Machine-learning estimates for possibly hypothetical materials (not simulated directly).

Within ML-r²SCAN, divanadium nitride (P3̄m1) is found to have a mean linear thermal expansion at 300 K of 6 ppm/K.

Within ML-r2SCAN+rVV10, C₁₀H₁₄FTa₃O₂ (Cc) is found to have an electron effective mass of 8 m_e.

monolayer antimonene contacted by Ru(101̄0) was studied in ML-r2SCAN+rVV10 with HSE06 band edges (remark: this method failed a lab check), where its electron barrier equals 1.0 eV.

Within ML-r2SCAN+rVV10 with HSE06 band edges, a tetragonal CrO₂(110) contact to tetragonal Cs₂HgO₂(001) (remark: this method failed a lab check) is found to have an electron barrier of 2.8 eV.